To the reader: each result here is what a machine-learned model estimates the named functional would give, not a calculation or measurement. Some random noise has been added.

ML-predicted HSE06 hybrid DFT puts the complex binding energy (energy cost of separating the pair) for neutral pair from neutral constituents for the Cr–La complex (Cr<sub>i</sub>–La<sub>Zr</sub>) in baddeleyite (zirconium(IV) oxide) at about 5.2 eV.
With ML-predicted HSE06 hybrid DFT, the binding energy (positive if they attract) (between neutral defects) for a nearest-neighbor V_Ca–Ag_Ca pair in CaF2 (Fm-3m) is about 1.0 eV.
ML-predicted r2SCAN+rVV10 predicts the relaxed work of separation for the Ti(0001)/CaF2(111) (fluorite structure) junction incorporating F at a dose of 9.0e14 cm^-2 (remark: this method failed a lab check: a work of adhesion's change between two substrates) to be about 0.92 J/m^2.
ML-predicted HSE06 hybrid DFT predicts the E_b for neutral defects (positive if bound) for Se substituting for O adjacent to Y substituting for Ge (Se_O–Y_Ge) in rutile germanium dioxide (P4₂/mnm, no. 136) to be 0.46 eV.
We report the ML-predicted HSE06 hybrid DFT binding energy (positive if they attract) (between neutral defects) for a Mn dopant on a Zn site paired with B at an interstitial site (Mn_Zn–Bᵢ) in zinc telluride (ZnTe) as 3.17 eV.
